Surrogate-model predictions for known or invented materials (not calculations).

crystal & symmetry & case & functional & remark & result \\
\hline
Sr5CuO6 & C2/m & (20-1) surface, from the bulk band edges & ML-r²SCAN & - & ionization potential 3.2 eV \\
trigonal GeO$_{2}$ (10$\bar{1}$0) covered by tetragonal TiAlN$_{2}$ (001) [rock salt (100)] & - & - & ML-r2SCAN+rVV10 with HSE06 band edges & this method failed a lab check & electron barrier 0.8 eV \\
Ta2O4(CO3) & C2/c & - & ML-HSE06 & - & estimated band gap 4.3 eV \\
La$_{5}$RhBi$_{2}$ & Pnma & (121) facet & ML-r2SCAN+rVV10 & - & surface energy 0.9 J/m² \\
BaNi$_{2}$Rh & R$\bar{3}$m & - & ML-r²SCAN & - & plasma frequency 2.9 eV \\
Ba8Ag2As & Cm & - & ML-HSE06 & - & estimated band gap 0.0 eV \\
Y$_{2}$NiSiO$_{6}$ & Pca2$_{1}$ & - & ML-r2SCAN+U & - & mean electron effective mass 13 electron masses \\
interface of CdS$_{0.3125}$Se$_{0.625}$Te$_{0.0625}$ with In$_{0.25}$Al$_{0.75}$As$_{0.8125}$Sb$_{0.1875}$, strained to GaAs$_{0.3125}$Sb$_{0.6875}$ (001) & - & - & ML-HSE06 with spin–orbit coupling & this method failed a lab check & electron barrier from the first layer into the second 0.9 eV \\
AgMg2GaTe4 & I-42m & interstitial Cu & an ML model of the study of a defect (r2SCAN+rVV10, against HSE06's band edges) & further charges may be stable & defect's formation energy in mid-gap, under the growth that favours it 1.1 eV \\
GePd$_{3}$O$_{4}$ & Pm$\bar{3}$n & neutral vacant O site (Vac$_{\mathrm{O}}$), oxygen chemical potential at its upper limit & ML-r²SCAN & - & formation energy 2.7 eV \\
LaCoN & P4$_{2}$/mmc & (101) facet & ML-r²SCAN & - & surface energy 1.4 J/m² \\
MgIn$_{2}$Se$_{4}$ & P$\bar{4}$2m & - & ML-HSE06 & - & estimated band gap 2.0 eV \\
GaInSe$_{3}$ & Cc & - & ML-r²SCAN & - & mean lattice thermal conductivity with one isotope of each element at 300 K by the Boltzmann equation in r2SCAN 3.0 W/(m K) \\
Ba$_{2}$Pd$_{7}$O$_{16}$ & R$\bar{3}$ & Ba diffusing interstitially, ion charge: 2, path: the easiest & ML-r2SCAN on a learned potential's paths & - & migration barrier 2.0 eV \\
MgAl3GeN5 & C2221 & - & ML-r²SCAN & - & estimated band gap 3.8 eV \\
Sr3B14C6N8 & P-3 & - & ML-HSE06 & - & estimated band gap 1.3 eV \\
Mg3BeTe4 & P-43m & Mg on Te's site & ML-HSE06 & further charges may be stable & transition level above valence band (+1/0) 1.9 eV \\
Y6P5S & C2/m & - & ML-r2SCAN+rVV10 & - & bulk modulus 94 GPa \\
Fe$_{3}$GeO$_{6}$ & Ia$\bar{3}$ & - & ML-r²SCAN & - & shear modulus 84 GPa \\
Cr$_{2}$Fe$_{3}$Cu$_{3}$P$_{8}$ & R3 & - & ML-r²SCAN & - & formation energy -0.3 eV per atom \\
La$_{8}$Sn$_{5}$Te & I$\bar{4}$ & - & ML-r²SCAN & - & bulk modulus 49 GPa \\
Al & - & dilute Sn solute & ML-r²SCAN & - & heat of solution from its element 1.1 eV \\
Ca$_{2}$Ce$_{3}$Ni$_{7}$Ge$_{3}$C$_{3}$N$_{2}$ & Cmcm & - & ML-r²SCAN & - & estimated band gap 0.0 eV \\
tetragonal Th$_{2}$N$_{2}$Te (101) with a cubic CuI (110) overlayer, lattice match 2 & - & - & ML-r2SCAN+rVV10 with HSE06 band edges & - & valence offset (film less substrate) -0.5 eV \\